Surrogate-model predictions

Crystal	Method	Remark	Result
film of cubic CuI(100) on cubic BaSnO₃(100)	surrogate r2SCAN+rVV10	-	work of interfacial separation 0.78 J/m^2
film of hexagonal Cr₂AlC(0001) on tetragonal Nb₂₁S₈(110)	surrogate r2SCAN+rVV10	-	work of interfacial separation 4.51 J/m^2
film of trigonal CaO₂H₂(0001) on tetragonal Ba₄As₂O(101)	surrogate r2SCAN+rVV10	-	work of interfacial separation 0.55 J/m^2
film of tetragonal Ta₂Si(112) on trigonal AlPO₄(0001)	surrogate r2SCAN+rVV10	this method failed a lab check: work of separation	work of interfacial separation 2.51 J/m^2
Al(111) on BaO-ended BaSnO3(001) (cubic perovskite structure)	surrogate r2SCAN+rVV10	this method failed a lab check: a work of adhesion's change between two substrates	work of separation (WoS) 1.07 J/m^2
film of orthorhombic NdScO₃(100) on orthorhombic CaTiO₃(001)	surrogate r2SCAN+rVV10	-	work of interfacial separation 2.8 J/m^2
film of cubic TiRu(110) on hexagonal WC(101̄0)	surrogate r2SCAN+rVV10	-	work of interfacial separation 5.37 J/m^2
P-1 Te3SeO8(001) on F-43m GaN(100)	surrogate r2SCAN+rVV10	-	work of interfacial separation 0.95 J/m^2